Learned estimates of DFT results for known or invented materials:

MgRh2O4 (space group Pnma) by ML-evGW0 -> predicted VBM–CBM gap 2.54 eV
Ti3GeO8 (space group I-42m, tetragonal) by ML-r2SCAN meta-GGA (remark: without LO-TO splitting) -> highest phonon wavenumber at q = 0 (without LO–TO splitting) 813 cm-1
ZnO(11-20) (P6_3mc)/ScNiSb(110) (F-43m) by ML-r2SCAN+rVV10 with HSE06 band edges -> valence band offset of ZnO with respect to ScNiSb -2.49 eV
Mo2O3 (dimolybdenum trioxide) (space group Pbca, orthorhombic), (100)-oriented surface by ML-r2SCAN meta-GGA -> valence band maximum below the vacuum level 4.24 eV
Rh9Al3Si8 (space group P-62m) by ML-r2SCAN meta-GGA -> incompressibility 198 GPa
AgAlS2 (space group Pna21), Cu on Al's site, in the growth that favours it most by ML-r2SCAN with HSE06 band edges (remark: further charges may be stable) -> defect formation energy E^f for a mid-gap Fermi level 0.56 eV
amorphous zirconium-cobalt-carbon (23 at.% Zr, 14 at.% Co and 63 at.% C, mass density 3.019 g cm⁻³) by ML-r2SCAN+rVV10 (remark: a learned potential made the glass) -> ΔEf 0.21 eV atom⁻¹
NbHg6C3O11F7 (space group P-1, triclinic) by ML-r2SCAN meta-GGA (remark: without LO-TO splitting) -> highest phonon wavenumber at q = 0 (without LO–TO splitting) 1559 cm-1